Estimates from a network trained on simulations for materials that may not exist (not calculations):

- trigonal YCoCSe (P-3m1): ML-r²SCAN plasma frequency ω_p 2.12 eV
- orthorhombic Y2AlSnPd5Rh3 (Pmm2): ML-r²SCAN plasma frequency ω_p 3.57 eV
- ZrNiAl3 (Pnma): ML-r²SCAN plasma frequency ω_p 3.19 eV
- tetragonal IrBi4 (I41/a): ML-r²SCAN+rVV10 plasma frequency ω_p 3.18 eV
- monoclinic Sc5SbO5 (C2/m): an ML model of the bands' velocities (r²SCAN, with PBEsol's spin-orbit correction) r2SCAN plasma frequency 2.47 eV
- hexagonal Y3Ni2PtRh3 (P-62m): ML-r²SCAN plasma frequency ω_p 3.15 eV
- orthorhombic NiCr2P (Cmcm): ML-r²SCAN plasma frequency ω_p 2.19 eV
- tetragonal LaPtAuSn2 (P4/nmm): ML-r²SCAN plasma frequency ω_p 4.76 eV
- orthorhombic Cs2PtBr5 (Immm): ML-r²SCAN+rVV10 plasma frequency ω_p 1.96 eV
- orthorhombic Sr3Ca6YAg9Pd (Pma2): ML-r²SCAN plasma frequency ω_p 3.92 eV
- orthorhombic Sr6Mg5Ga8 (Imma): ML-r²SCAN+rVV10, from the Fermi surface directionally averaged Drude plasma energy 2.70 eV
- Sc8MnGa2 (Immm): ML-r²SCAN plasma frequency ω_p 1.68 eV
- orthorhombic LaCu4Al (Cmmm): ML-r²SCAN plasma frequency ω_p 5.08 eV
- CeY2Ni2Sn7 (Pmmm): ML-r²SCAN plasma frequency ω_p 3.19 eV
- orthorhombic Ca4AuInN2 (Amm2): ML-r²SCAN plasma frequency ω_p 2.33 eV
- Sc4Pt2C5 (Pmm2): ML-r²SCAN, from the Fermi surface directionally averaged Drude plasma energy 3.37 eV